Calculated results with some random noise added

A defect pair of the Hf vacancy and the Li interstitial in monoclinic HfO2 (P21/c) was studied in approximate HSE06 (remark: the host may rearrange around v_Hf(-2)), where its binding energy of the complex for V_{Hf}[2−] + Li_{i}[+] -> (V_{Hf}-Li_{i})[−] (energy cost of separating the pair) equals 3.23 eV.
F on C's site next to Ga on Si's site in 4H-SiC (P63mc) was studied in approximate HSE06, where its binding energy of the complex for Fermi level at the valence band maximum (energy cost of separating the pair) equals 2.17 eV.
Within approximate HSE06, a defect pair of Ga-site Be and Ga-site Li in beta-Ga2O3 (C2/m) (remark: the host may rearrange around Be_Ga–Li_Ga(+1)) is found to have a binding energy of the complex for Be_{Ga}[0] + Li_{Ga}[+] -> (Be_{Ga}-Li_{Ga})[+] (energy cost of separating the pair) of 0.88 eV.
A defect pair of N-site P and N-site S in wurtzite GaN was studied in approximate HSE06, where its binding energy of the complex for neutral pair from neutral constituents (energy cost of separating the pair) equals 0.4 eV.
A defect pair of a substitutional Se atom and the F interstitial in diamond cubic Si (Fd-3m) was studied in approximate HSE06, where its binding energy of the complex for Fermi level in the middle of the gap (energy cost of separating the pair) equals 0.96 eV.
Within approximate HSE06, a defect pair of Zn-site Ag and the Li interstitial in B4 OZn is found to have a binding energy of the complex for neutral pair from neutral constituents (energy cost of separating the pair) of 2.31 eV.
Within approximate HSE06, a defect pair of Ge-site B and Si-site P in zinc blende Si0.5Ge0.5 (ordered alloy structure) (remark: P_Si(+1) can rearrange into a lower defect) is found to have a binding energy of the complex for neutral pair from neutral constituents (energy cost of separating the pair) of 1.52 eV.
A defect pair of Al-site Zr and the H interstitial in sapphire (Al2O3) was studied in approximate HSE06, where its binding energy of the complex for Zr_{Al}[−] + H_{i}[−] -> (Zr_{Al}-H_{i})[2−] (energy cost of separating the pair) equals 0.77 eV.
Within approximate HSE06, a defect pair of Al-site B and Al-site Ga in wurtzite AlN is found to have a binding energy of the complex for Fermi level at the conduction band minimum (energy cost of separating the pair) of 0.23 eV.
Within approximate HSE06, a defect pair of B-site C and B-site Si in BN (F-43m) is found to have a binding energy of the complex for C_{B}[+] + Si_{B}[+] -> (C_{B}-Si_{B})[2+] (energy cost of separating the pair) of -0.85 eV.
A defect pair of O-site N and O-site N in bixbyite O3Y2 was studied in approximate HSE06 (remark: N_O–N_O(+4) may not be converged; the host may rearrange around N_O–N_O(+4)), where its binding energy of the complex for Fermi level at the host's own trapped hole's level (energy cost of separating the pair) equals -1.6 eV.
A defect pair of a substitutional B atom and a substitutional Si atom in diamond (C) was studied in approximate HSE06, where its binding energy of the complex for B_{C}[−] + Si_{C}[0] + h⁺ -> (B_{C}-Si_{C})[0] (energy cost of separating the pair) equals 0.57 eV.
Within approximate HSE06, a defect pair of Hf-site Ta and the O vacancy in ordered Hf0.5Zr0.5O2 (Pc) (ordered alloy structure) is found to have a binding energy of the complex for neutral pair from neutral constituents (energy cost of separating the pair) of 1.02 eV.
Ga on As's site next to Zn on Ga's site in zinc-blende GaAs (F-43m) was studied in approximate HSE06, where its binding energy of the complex for neutral pair from neutral constituents (energy cost of separating the pair) equals 1.09 eV.